Estimates, from a fitted model

Here we consider Ti3Si0.7Ge0.3C2, which has an ML-estimated shear modulus of 135 gigapascals. Here we consider magnesium silicide (MgSi2) (No. 194), which has an ML-estimated shear modulus of 21.6 gigapascals. Here we consider C4H10Al, which has an ML-estimated shear modulus of 5.5 gigapascals.